| Formula | Space group | Case | Theory | Remark | Result |
|---|---|---|---|---|---|
| ordered In$_{0.125}$Al$_{0.875}$N | Cm | - | ML-r2SCAN+rVV10 | - | electron effective mass 0.30 m_0 |
| amorphous Co41Fe23B24Ca12 | - | - | ML-r2SCAN | a learned potential made the glass | density 6.18 g/cm^3 |
| Ag$_{6}$LiPd | Fm-3m | - | ML-r2SCAN | - | shear modulus G 30.4 GPa |
| Al$_{15}$Ba$_{2}$Ca$_{2}$ | R-3m | (02-21) facet | ML-r2SCAN | - | surface energy σ 0.77 J m-2 |
| CsNaGeF6 | Pbcm | - | ML-r2SCAN | - | ε$_{s}$ 5.64 |
| amorphous Si86Zr14 oxynitride with 46% N | - | - | ML-r2SCAN+rVV10 | a learned potential made the glass | density 3.11 g/cm^3 |
| V4AlSn | P4/mmm | - | ML-r2SCAN | - | estimated band gap 0.00 eV |
| Cu$_{3}$O$_{5}$Zn$_{2}$ | P1 | - | ML-r2SCAN | - | electronic contribution to the dielectric constant 6.56 |